Predictions of a model fitted to DFT

When non-crystalline Sb0.33Te0.3Se0.37 is calculated with ML-r2SCAN+rVV10 (remark: a learned potential made the glass), the density is 5.49 g/cm³.
When a CaZr0.75Sn0.25O3/PbHfO3 heterostructure, (001) orientation, at the in-plane lattice constant of K0.5Na0.5TaO3 is calculated with an ML model of a dielectric-dependent hybrid+SOC (remark: this method failed a lab check), the valence-band edge of CaZr0.75Sn0.25O3 above that of PbHfO3 is -1.27 eV.
We ran an ML model of a learned potential on non-crystalline lanthanum silicon titanium oxynitride (Si/(La+Si+Ti) = 0.33, Ti/(La+Si+Ti) = 0.05, N/(N+O) = 0.17) and found that its density is 5.22 g/cm³.
We ran ML-r2SCAN+rVV10 on hexagonal Zn2Os (space group P-62m, #189) and found that its E_f is 0.14 eV atom⁻¹.
When Na2LaAlS4 (space group I-42m) (at 300 K) is calculated with ML-r2SCAN, the isotopically pure lattice thermal conductivity is 1.57 W m⁻¹ K⁻¹.
We ran ML-r2SCAN+rVV10 with HSE06 band edges on a boron-on-silicon substitution (B_Si) in monoclinic CdAg2SiTeSe3 (space group Cm, #8) (in the growth that favours it most) (remark: further charges may be stable) and found that its defect formation energy at mid-gap is 0.80 eV.
We ran ML-r2SCAN+U+rVV10 on monoclinic WNiSiO6 (space group Cc, #9) and found that its K_0 is 168 GPa.
We ran ML-HSE06 on tetragonal Ga3ZnAc (space group I4mm, #107) and found that its estimated band gap is 0.00 eV.
When orthorhombic SnIn2Sr3 (space group Cmmm, #65) is calculated with ML-r2SCAN, the estimated band gap is 0.00 eV.
We ran ML-r2SCAN on the trigonal AlCo2(0001) surface (space group P-3m1, #164) and found that its CO adsorption energy (r2SCAN) is -1.91 eV.
We ran ML-r2SCAN on hexagonal Bi4Ag37Ti5Ta (space group P6_3/mcm, #193) and found that its estimated band gap is 0.00 eV.
We ran ML-r2SCAN with HSE06 band edges on SiGe (100) with a Nb5Sb4 overlayer (remark: this method failed a lab check) and found that its n-SBH is 0.64 eV.